Calculated results with some random noise added

ferroelectric orthorhombic HfO₂, Ta incorporated on the Hf sublattice next to C incorporated on the O sublattice by approximate DFT-HSE06 (remark: some electrons of C_O–Ta_Hf(-7) may be the host's own; C_O–Ta_Hf(-7) may not be converged; some electrons of Ta_Hf(-5) may be the host's own; Ta_Hf(-5) may not be converged) -> binding energy (positive if they attract) (C_O(-2) + Ta_Hf(-5) → C_O–Ta_Hf(-7)) -0.88 eV
wurtzite GaN (P63mc), Li on Ga's site next to P on N's site by approximate DFT-HSE06 (remark: Li_Ga–P_N can rearrange into a lower defect) -> binding energy (positive if they attract) (Li_Ga(-2) + P_N(0) → Li_Ga–P_N(-2)) -0.28 eV